Neural-network predictions for possibly hypothetical materials.

We ran ML-r2SCAN+rVV10 with HSE06 band edges on the fcc Au (111)/rhombohedral Bi2Se3 (0001) interface, lattice match 2 (remark: this method failed a lab check) and found that its Schottky barrier to the conduction band is -0.80 eV.

We ran ML-r2SCANh on Cu2SiSe3 in Cc, No. 9 (remark: without LO-TO splitting) and found that its top zone-centre optical mode is 441 1/cm.

When a dilute Al solute in Nb in Im-3m is calculated with ML-r2SCAN, the solution energy relative to the elemental solute is -0.75 eV.

We ran ML-r2SCAN on Sb12Ir2Pt3Rh10Se25 in Cmmm, No. 65 and found that its plasma frequency is 1.15 eV.

When RbAlSiO4 in Pna21 is calculated with ML-r2SCAN, the formation energy is -3.01 eV atom⁻¹.

When the GaAsP (P fraction 0.625)–InGaAs (In fraction 0.125) heterointerface, pseudomorphic on GaSb(110) is calculated with ML-HSE06 + spin-orbit coupling (remark: this method failed a lab check), the CBM of the second layer relative to the first layer is -0.20 eV.

We ran ML-r2SCAN on RbGdF4 in Pnma, No. 62 and found that its formation energy is -3.90 eV atom⁻¹.

We ran ML-r2SCAN+rVV10 on RbCs2TlBr6 in R3, No. 146 and found that its CBM effective mass is 1.13 m0.